{"formula": "a-Al₂O₃-Y₂O₃-SiO₂ (molar ratio 51.3:19.7:29.1)", "xc": "ML-r2SCAN with HSE06's shift", "remark": "a learned potential made the glass; this method failed a lab check", "predicted optical band gap E_g from the Tauc plot [eV]": 6.05}
{"formula": "amorphous Ti71Mg15Mo14 oxide", "xc": "ML-r2SCAN with HSE06's shift", "remark": "a learned potential made the glass; this method failed a lab check", "predicted optical band gap E_g from the Tauc plot [eV]": 3.96}
{"formula": "melt-quenched amorphous Ta0.54Ti0.24Sc0.22O2.16", "xc": "ML-r2SCAN with HSE06's shift", "remark": "a learned potential made the glass; this method failed a lab check", "predicted optical band gap E_g from the Tauc plot [eV]": 4.41}
{"formula": "amorphous Zr47Y27C26 oxynitride with 9% N", "xc": "ML-r2SCAN with HSE06's shift", "remark": "a learned potential made the glass; this method failed a lab check", "predicted optical band gap E_g from the Tauc plot [eV]": 4.26}
{"formula": "melt-quenched amorphous HfAlOxNy (Hf:Al = 95:5, O:N = 57:43)", "xc": "ML-r2SCAN with HSE06's shift", "remark": "a learned potential made the glass; this method failed a lab check", "predicted optical band gap E_g from the Tauc plot [eV]": 3.38}
{"formula": "amorphous Ge20Te74S6", "xc": "ML-r2SCAN with HSE06's shift", "remark": "a learned potential made the glass; this method failed a lab check", "predicted optical band gap E_g from the Tauc plot [eV]": 0.64}
{"formula": "amorphous Ge19Sb13Te68", "xc": "ML-r2SCAN with HSE06's shift", "remark": "a learned potential made the glass; this method failed a lab check", "predicted optical band gap E_g from the Tauc plot [eV]": 0.55}
{"formula": "melt-quenched amorphous Ge7Se70Si7Te16", "xc": "ML-r2SCAN with HSE06's shift", "remark": "a learned potential made the glass; this method failed a lab check", "predicted optical band gap E_g from the Tauc plot [eV]": 1.25}
{"formula": "melt-quenched amorphous Al13S20Si67", "xc": "ML-r2SCAN with HSE06's shift", "remark": "a learned potential made the glass; this method failed a lab check", "predicted optical band gap E_g from the Tauc plot [eV]": 1.60}
{"formula": "melt-quenched amorphous HfZnOxNy (Hf:Zn = 71:29, O:N = 90:10)", "xc": "ML-r2SCAN with HSE06's shift", "remark": "a learned potential made the glass; this method failed a lab check", "predicted optical band gap E_g from the Tauc plot [eV]": 4.18}
{"formula": "amorphous Li77Ti23 oxide", "xc": "ML-r2SCAN with HSE06's shift", "remark": "a learned potential made the glass; this method failed a lab check", "predicted optical band gap E_g from the Tauc plot [eV]": 4.61}
{"formula": "amorphous Sn57In19W13Si11 oxide", "xc": "ML-r2SCAN with HSE06's shift", "remark": "a learned potential made the glass; this method failed a lab check", "predicted optical band gap E_g from the Tauc plot [eV]": 3.22}
{"formula": "amorphous Ge47Si19Te13Se21", "xc": "ML-r2SCAN with HSE06's shift", "remark": "a learned potential made the glass; this method failed a lab check", "predicted optical band gap E_g from the Tauc plot [eV]": 0.70}
{"formula": "melt-quenched amorphous Ag12Ga11Se77", "xc": "ML-r2SCAN with HSE06's shift", "remark": "a learned potential made the glass; this method failed a lab check", "predicted optical band gap E_g from the Tauc plot [eV]": 0.95}
{"formula": "melt-quenched amorphous SiLaAlOxNy (Si:La:Al = 82:12:6, O:N = 80:20)", "xc": "ML-r2SCAN with HSE06's shift", "remark": "a learned potential made the glass; this method failed a lab check", "predicted optical band gap E_g from the Tauc plot [eV]": 5.60}
{"formula": "melt-quenched amorphous Zr0.54Hf0.25Al0.21O1.895", "xc": "ML-r2SCAN with HSE06's shift", "remark": "a learned potential made the glass; this method failed a lab check", "predicted optical band gap E_g from the Tauc plot [eV]": 5.26}
{"formula": "a-SiO₂-La₂O₃-Nb₂O₅ (molar ratio 72.6:21.7:5.7)", "xc": "ML-r2SCAN with HSE06's shift", "remark": "a learned potential made the glass; this method failed a lab check", "predicted optical band gap E_g from the Tauc plot [eV]": 5.02}
{"formula": "melt-quenched amorphous Ti0.51Ge0.25Al0.24O1.88", "xc": "ML-r2SCAN with HSE06's shift", "remark": "a learned potential made the glass; this method failed a lab check", "predicted optical band gap E_g from the Tauc plot [eV]": 4.26}
{"formula": "melt-quenched amorphous ZrYOxNy (Zr:Y = 62:38, O:N = 88:12)", "xc": "ML-r2SCAN with HSE06's shift", "remark": "a learned potential made the glass; this method failed a lab check", "predicted optical band gap E_g from the Tauc plot [eV]": 3.92}
{"formula": "amorphous Zr55La34Si11 oxide", "xc": "ML-r2SCAN with HSE06's shift", "remark": "a learned potential made the glass; this method failed a lab check", "predicted optical band gap E_g from the Tauc plot [eV]": 5.31}
{"formula": "amorphous Si65La24Ba11 oxide", "xc": "ML-r2SCAN with HSE06's shift", "remark": "a learned potential made the glass; this method failed a lab check", "predicted optical band gap E_g from the Tauc plot [eV]": 6.48}
{"formula": "amorphous Te oxynitride with 20% N", "xc": "ML-r2SCAN with HSE06's shift", "remark": "a learned potential made the glass; this method failed a lab check", "predicted optical band gap E_g from the Tauc plot [eV]": 3.06}
{"formula": "melt-quenched amorphous SiCaBOxNy (Si:Ca:B = 59:27:14, O:N = 55:45)", "xc": "ML-r2SCAN with HSE06's shift", "remark": "a learned potential made the glass; this method failed a lab check", "predicted optical band gap E_g from the Tauc plot [eV]": 5.14}
{"formula": "melt-quenched amorphous Al13As7Ge16Se64", "xc": "ML-r2SCAN with HSE06's shift", "remark": "a learned potential made the glass; this method failed a lab check", "predicted optical band gap E_g from the Tauc plot [eV]": 1.74}
{"formula": "melt-quenched amorphous Zr0.93Ti0.07O2", "xc": "ML-r2SCAN with HSE06's shift", "remark": "a learned potential made the glass; this method failed a lab check", "predicted optical band gap E_g from the Tauc plot [eV]": 4.66}
{"formula": "amorphous Y62Ta38 oxide", "xc": "ML-r2SCAN with HSE06's shift", "remark": "a learned potential made the glass; this method failed a lab check", "predicted optical band gap E_g from the Tauc plot [eV]": 5.05}
{"formula": "melt-quenched amorphous LaSiAlOxNy (La:Si:Al = 37:35:28, O:N = 50:50)", "xc": "ML-r2SCAN with HSE06's shift", "remark": "a learned potential made the glass; this method failed a lab check", "predicted optical band gap E_g from the Tauc plot [eV]": 3.97}
{"formula": "amorphous Pb26As35Te28S11", "xc": "ML-r2SCAN with HSE06's shift", "remark": "a learned potential made the glass; this method failed a lab check", "predicted optical band gap E_g from the Tauc plot [eV]": 0.76}
{"formula": "melt-quenched amorphous Al0.59Bi0.41O1.5", "xc": "ML-r2SCAN with HSE06's shift", "remark": "a learned potential made the glass; this method failed a lab check", "predicted optical band gap E_g from the Tauc plot [eV]": 3.75}
{"formula": "amorphous Ti39Ge33Nb28 oxide", "xc": "ML-r2SCAN with HSE06's shift", "remark": "a learned potential made the glass; this method failed a lab check", "predicted optical band gap E_g from the Tauc plot [eV]": 4.30}
{"formula": "melt-quenched amorphous La0.51Ta0.49O1.99", "xc": "ML-r2SCAN with HSE06's shift", "remark": "a learned potential made the glass; this method failed a lab check", "predicted optical band gap E_g from the Tauc plot [eV]": 5.09}
{"formula": "melt-quenched amorphous Te0.49Ba0.26Ga0.25O1.615", "xc": "ML-r2SCAN with HSE06's shift", "remark": "a learned potential made the glass; this method failed a lab check", "predicted optical band gap E_g from the Tauc plot [eV]": 3.81}